Estimates for ideal, clean interfaces

- RuB2 (100)/NbFeSb (110) interface: ML-r2SCAN+rVV10 (remark: this method failed a lab check: work of separation) work of separation (WoS) 3.6 J/m²
- Sn (110)/YSi (001) interface: ML-r2SCAN+rVV10 work of separation (WoS) 1.6 J/m²